Machine-learning estimates, not calculations

{"formula": "Nb(110) coating on Sr-ended SrZrO3(010) (orthorhombic perovskite type)", "xc": "ML-predicted r2SCAN+rVV10", "remark": "this method failed a lab check: a work of adhesion's change between two substrates", "interfacial work of separation [J m⁻²]": 1.29}
{"formula": "film of BeO(10-10) (P63mc) on CuPN2(101) (I-42d)", "xc": "ML-predicted r2SCAN+rVV10", "interfacial work of separation [J m⁻²]": 1.27}
{"formula": "film of Yb(111) (Fm-3m) on CaPtO3(010) (Cmcm)", "xc": "ML-predicted r2SCAN+rVV10", "remark": "this method failed a lab check: work of separation", "interfacial work of separation [J m⁻²]": 5.26}
{"formula": "film of TaP(101) (I41md) on Cr(110) (Im-3m)", "xc": "ML-predicted r2SCAN+rVV10", "interfacial work of separation [J m⁻²]": 3.99}
{"formula": "film of NdGa2(10-11) (P6/mmm) on Fe(110) (Im-3m)", "xc": "ML-predicted r2SCAN+rVV10", "interfacial work of separation [J m⁻²]": 3.24}
{"formula": "Cmcm CrB(010) on P42/mnm SnO2(110)", "xc": "ML-predicted r2SCAN+rVV10", "remark": "this method failed a lab check: work of separation", "interfacial work of separation [J m⁻²]": 2.48}
{"formula": "film of ZrGe2(021) (Cmcm) on RuAl(111) (Pm-3m)", "xc": "ML-predicted r2SCAN+rVV10", "interfacial work of separation [J m⁻²]": 4.31}
{"formula": "film of TbTe(100) (Fm-3m) on NdGa2(10-12) (P6/mmm)", "xc": "ML-predicted r2SCAN+rVV10", "interfacial work of separation [J m⁻²]": 1.55}
{"formula": "film of Ag(100) (Fm-3m) on YB2(10-10) (P6/mmm)", "xc": "ML-predicted r2SCAN+rVV10", "interfacial work of separation [J m⁻²]": 2.52}
{"formula": "Sr(001) coating on CaO(110) (rock salt type)", "xc": "ML-predicted r2SCAN+rVV10", "remark": "this method failed a lab check: a work of adhesion's change between two substrates", "interfacial work of separation [J m⁻²]": 1.1}
{"formula": "film of GaAs(111)B (F-43m) on K2O(111) (Fm-3m)", "xc": "ML-predicted r2SCAN+rVV10", "interfacial work of separation [J m⁻²]": 1.38}
{"formula": "Pnna GeAsSe(001) on I4/mmm Rb2CaH4(001)", "xc": "ML-predicted r2SCAN+rVV10", "interfacial work of separation [J m⁻²]": 0.23}
{"formula": "I41md TaAs(001) on P63mc AlN(10-10)", "xc": "ML-predicted r2SCAN+rVV10", "remark": "this method failed a lab check: work of separation", "interfacial work of separation [J m⁻²]": 2.76}
{"formula": "film of ScSi(010) (Cmcm) on Bi3Se4(0001) (R-3m)", "xc": "ML-predicted r2SCAN+rVV10", "interfacial work of separation [J m⁻²]": 1.8}
{"formula": "film of AlP(111)B (F-43m) on InSe(0001) (P63/mmc)", "xc": "ML-predicted r2SCAN+rVV10", "interfacial work of separation [J m⁻²]": 0.26}
{"formula": "film of Zr2Se(110) (Pnnm) on Co(110) (Fm-3m)", "xc": "ML-predicted r2SCAN+rVV10", "interfacial work of separation [J m⁻²]": 4}